Estimated by a model fitted to DFT

Task: estimate the estimated r2SCAN+rVV10 result for LaCuO$_{2}$(11$\bar{2}$0) (R$\bar{3}$m) on a RbSmO$_{2}$(0001) (R$\bar{3}$m) substrate.
Answer: interfacial work of separation 0.34 J m-2

Task: estimate the estimated r2SCAN+rVV10 result for Fd-3m LaRu2(111) on P63/mmc Nb2AlC(0001).
Answer: interfacial work of separation 3.29 J m-2

Task: estimate the estimated r2SCAN+rVV10 result for Mo$_{5}$Si$_{3}$(101) (I4/mcm) on a Sb(01$\bar{1}$5) (R$\bar{3}$m) substrate.
Answer: interfacial work of separation 2.33 J m-2

Task: estimate the estimated r2SCAN+rVV10 result for P63/mmc Nb2GaC(0001) on F-43m CuI(110) (remark: this method failed a lab check: work of separation).
Answer: interfacial work of separation 1.96 J m-2